Estimated by a model fitted to DFT

formula  symmetry  case  method  remark  result
zinc-blende SiGe  -  nearest-neighbor pair of interstitial Ni and an As_Si substitution, an ordered alloy  surrogate HSE06  -  binding energy (positive if they attract) (between neutral defects) 0.08 eV
tetragonal rutile SnO2  -  Ge replacing a Sn atom next to Sc substituting for Sn  surrogate HSE06  shallow levels aren't counted  transition level above valence band (0/-1) 1.02 eV
4H-carborundum  -  pair made of a vanadium interstitial defect and Ru incorporated on the C sublattice  estimated HSE06  -  association energy for (Ru_C-vanadium_i)⁰ from Ru_C⁰ + vanadium_i⁰ (> 0 is attractive) 1.92 eV
zircon, ZrSiO4  -  C_Si-N_O complex  ML-HSE06  -  binding energy associated with C_Si(0) + N_O(+2) → C_Si–N_O(+2) 2.21 eV
monoclinic HfO2  P21/c  1NN complex of the Ti_Hf substitutional defect with W at a site normally held by Hf  ML-estimated HSE06  -  binding energy (positive if they attract) (Ti_Hf(0) + W_Hf(+1) → Ti_Hf–W_Hf(+1)) 0.1 eV
germanium  -  Na occupying one Ge site as a nearest neighbour of B at a site normally held by Ge  ML-estimated HSE06  shallow levels aren't counted  thermodynamic 0/-2 level above the valence band 0.28 eV
rutile GeO2  P42/mnm  S on O's site next to Sr on Ge's site  ML-estimated HSE06  shallow levels aren't counted  thermodynamic -1/-2 level above the valence band 2.03 eV
rhombohedral LaAlO3  -  complex of Na on the La sublattice and Sc on the Al sublattice at nearest-neighbour separation  estimated HSE06  -  Fermi-level-dependent binding energy at the conduction band's bottom 0.12 eV
bulk hexagonal BN  -  nearest-neighbor pair of Sn replacing a B atom and Br on the N site  ML-HSE06  -  neutral-state association energy 2.21 eV
monoclinic ZrO2  -  N atom occupying an O site next to an O atom at an interstitial site  surrogate HSE06  shallow levels aren't counted  -1/-3 ionization level above the VBM 2.89 eV
hafnon, HfSiO4  -  Ag_Si substitutional defect and As substituting for Hf side by side  surrogate HSE06  -  binding energy (attraction positive) for Ag_Si(0) + As_Hf(+1) → Ag_Si–As_Hf(+1) 1.04 eV
bulk 2H-MoS2  -  Ti at a site normally held by Mo with one Ba atom in place of a host Mo atom as its nearest neighbour  surrogate HSE06  shallow levels aren't counted  -2/-3 thermodynamic level below the CBM 0.1 eV
Y2O3  Ia-3  I atom at an interstitial site carrying total charge -1, bixbyite  ML-r2SCAN  -  long-range migration barrier 1.54 eV
CaF2  Fm-3m  nearest-neighbor pair of a fluorine interstitial and a titanium atom occupying a calcium site  surrogate HSE06  shallow levels aren't counted  transition level above valence band (0/-1) 6.93 eV
α-quartz SiO2  P3221  Te replacing an O atom beside Lu substituting for Si  ML-predicted HSE06  shallow levels aren't counted  ε(+3/+2) above the valence band maximum 1.09 eV
Hf0.5Zr0.5O2 in hafnia's polar orthorhombic form, with Hf and Zr in alternate (001) planes  -  Ca_Hf-Ge_Zr pair  ML-predicted HSE06  -  binding energy of the neutral pair 0.8 eV
bulk 2H-WSe2  -  In occupying one W site next to Ta on the W sublattice  surrogate HSE06  -  energy released by the reaction In_W(-2) + Ta_W(-1) → In_W–Ta_W(-3) -0.91 eV
diamond  -  single B atom replacing C and Ti substituting for C side by side  estimated HSE06  -  charge-neutral pair binding energy 1.99 eV
Al2O3  -  interstitial Br carrying total charge +3, corundum  estimated r2SCAN  -  migration enthalpy 2.65 eV
2H-AlN  -  single Ca atom replacing Al immediately neighbouring a single N interstitial  surrogate HSE06  -  energy lowering upon pairing, Ca_Al(-1) + N_i(-3) → Ca_Al–N_i(-4) -0.8 eV
orthorhombic Si2N2O  -  Ag_Si substitutional defect in the first coordination shell of interstitial H  surrogate HSE06  -  binding energy (positive if they attract) (Ag_Si(-1) + H_i(+1) → Ag_Si–H_i(0)) 2.01 eV
zinc-blende AlAs  F-43m  complex of lanthanum at an aluminum site and substitutional titanium on the aluminum sublattice  ML-HSE06  -  binding energy (positive if they attract) (La_Al(0) + Ti_Al(-1) → La_Al–Ti_Al(-1)) 0.1 eV
MgO  -  Co(i) carrying total charge +3, rock-salt  ML-estimated HSE06  -  migration energy 0.97 eV
wurtzite GaN  P63mc  complex of a Be_i interstitial and a gallium atom at an interstitial site  estimated HSE06  -  binding energy (positive if they attract) (between neutral defects) 0.7 eV